# Approximate values from a learned model for possibly hypothetical materials (not simulated directly)

Crystal	Symmetry	Case	Functional	Remark	Result
CuPdC(11-21) surface	P3m1, no. 156	-	ML-r2SCAN+rVV10	-	work function 4.95 eV
Ca2CrSbO6	P21/m	-	ML-r2SCAN+U	without LO-TO splitting	ω_max(Γ) 769 1/cm
C24H44N2O4	P-1, no. 2	-	ML-r2SCAN+rVV10	without LO-TO splitting	ω_max(Γ) 3270 1/cm
Cd (0001)/ZrSiO4 (100) (zircon structure) interface	-	-	ML-r2SCAN+rVV10	this method failed a lab check	ideal work of separation (W_sep) 0.50 J/m²
IrCu2Si(10-11) surface	P6_3/mmc, no. 194	-	an ML model of the study of adsorption in HSE06+D4 (starting from r2SCAN's structures)	-	E_ads(S) from HSE06+D4 -1.54 eV
Rb2TeS	Cmcm	-	ML-r2SCAN+rVV10	-	conduction-band effective mass 0.50 m0
SnGaY4O	I4/m, no. 87	-	ML-r2SCAN	without LO-TO splitting	ω_max(Γ) 368 1/cm
Ag5Ga2InAl3Ca	P1, no. 1	-	ML-r2SCAN	-	predicted band-gap energy 0.00 eV
Cu	P6/mmm, no. 191	dilute Ir impurity	ML-r2SCAN	-	heat of solution ΔH_sol from the pure element 0.38 eV
Ta2HoB4	Immm, no. 71	-	ML-r2SCAN	-	bulk modulus B0 235 GPa
Pt6Nb2TaHf3	C2/c, no. 15	-	ML-r2SCAN	-	bulk modulus B0 223 GPa
BaSnO3 (110) on KHgF3 (110)	-	-	ML-r2SCAN+rVV10 with HSE06 band edges	-	valence-band edge of the film above that of the substrate 0.01 eV
Mg2GeO4 (110) on Ca4P2O (110)	-	-	ML-r2SCAN+rVV10 with HSE06 band edges	-	valence-band edge of the film above that of the substrate -3.84 eV
RhBeGeCoN4	Pmc2_1, no. 26	-	ML-HSE06	-	heat of formation -0.15 eV atom⁻¹
InSe (0001) (P6_3/mmc) on MgSc2S4 (110)	-	-	ML-r2SCAN+rVV10 with HSE06 band edges	-	valence-band edge of the film above that of the substrate 0.81 eV
TbTaO4	P2/c	at 300 K	ML-r2SCAN	-	isotopically pure lattice thermal conductivity 7.3 W/m-K